Estimated by a model fitted to DFT

{"compound": "Fdd2 Y3Ge5(001) on P63mc KSnAs(10-10)", "method": "ML-predicted r²SCAN+rVV10", "remark": "this method failed a lab check: work of separation", "work of interfacial separation [J/m2]": 0.86}
{"compound": "cubic LuPd(110) grown on hexagonal Ru(0001)", "method": "ML-predicted r²SCAN+rVV10", "work of interfacial separation [J/m2]": 3.88}
{"compound": "trigonal PtSe2(0001) grown on rhombohedral KLuS2(10-14)", "method": "ML-predicted r²SCAN+rVV10", "remark": "this method failed a lab check: work of separation", "work of interfacial separation [J/m2]": 0.39}
{"compound": "cubic Ca(110) grown on trigonal Pr2O3(0001)", "method": "ML-predicted r²SCAN+rVV10", "remark": "this method failed a lab check: work of separation", "work of interfacial separation [J/m2]": 0.98}
{"compound": "interface between Pt3Sn(111) and HfSi2(111)", "method": "ML-predicted r²SCAN+rVV10", "remark": "this method has passed no lab check, and failed one on pairs that react", "work of separation (WoS) [J/m2]": 3.23}
{"compound": "Fm-3m CoSi2(111) on F-43m BP(111)B", "method": "ML-predicted r²SCAN+rVV10", "remark": "this method failed a lab check: work of separation", "work of interfacial separation [J/m2]": 2.33}
{"compound": "cubic NbN(100) grown on tetragonal NaMgAs(001)", "method": "ML-predicted r²SCAN+rVV10", "remark": "this method failed a lab check: work of separation", "work of interfacial separation [J/m2]": 0.54}
{"compound": "cubic Nb(100) grown on hexagonal Mg(0001)", "method": "ML-predicted r²SCAN+rVV10", "work of interfacial separation [J/m2]": 2.3}